# Learned estimates of DFT results (not simulated directly)

ML-DFT (r2SCAN) gives the tetragonal FeMgPd<sub>2</sub> (001) surface (No. 123) a DFT-r2SCAN adsorption energy of atomic hydrogen of -0.4 eV.
ML-RPBE predicts that the hexagonal Dy<sub>2</sub>P<sub>7</sub>Pd<sub>12</sub> (10-10) surface (No. 174) has an adsorption energy of atomic nitrogen at the GGA-RPBE level of 0.2 eV.
ML-BEEF-vdW, on RPBE's structures gives the orthorhombic AlSiZr<sub>2</sub> (140) surface (No. 38) an energy of adsorption E<sub>ad</sub> of hydrogen at the BEEF-vdW level of -0.8 eV.
ML-RPBE gives the trigonal BaCu<sub>4</sub>Pr<sub>3</sub> (11-22) surface (No. 156) an adsorption energy of atomic hydrogen at the GGA-RPBE level of -0.6 eV.
an ML model of the study of adsorption in HSE06+D4 (starting from r2SCAN+rVV10's structures) predicts that the orthorhombic CoLa<sub>4</sub>Pd<sub>3</sub> (001) surface (No. 25) has a ΔE<sub>ads</sub> of H (HSE06-D4) of -0.8 eV.
an ML model of the study of adsorption in HSE06+D4 (starting from r2SCAN+rVV10's structures) predicts that the rhombohedral C<sub>4</sub>TaWZr<sub>2</sub> (0001) surface (No. 166) has a HSE06-D4 adsorption energy of CO of -2.7 eV.
ML-RPBE gives the (0001) surface of BaRh4Ga4 (P-6m2) an adsorption energy of atomic nitrogen at the GGA-RPBE level of 0.2 eV.
ML-BEEF-vdW, on RPBE's structures predicts that the orthorhombic Co<sub>2</sub>Ir<sub>5</sub>Mn (100) surface (No. 38) has an energy of adsorption E<sub>ad</sub> of oxygen at the BEEF-vdW level of 0.2 eV.
ML-RPBE gives the orthorhombic CoFe<sub>2</sub>InPbRb (012) surface (No. 63) a RPBE adsorption energy of CO of -1.3 eV.
ML-RPBE gives the (100) surface of CdIn2GeP4 (I-4) an adsorption energy of atomic nitrogen at the GGA-RPBE level of 0.4 eV.
ML-DFT (r2SCAN) predicts that the cubic BaBi<sub>2</sub>CsO<sub>6</sub> (331) surface (No. 225) has a DFT-r2SCAN adsorption energy of atomic hydrogen of -1.6 eV.
ML-RPBE predicts that the tetragonal Ni<sub>4</sub>P<sub>2</sub>Zn (221) surface (No. 136) has a RPBE adsorption energy of CH<sub>3</sub> of 0.7 eV.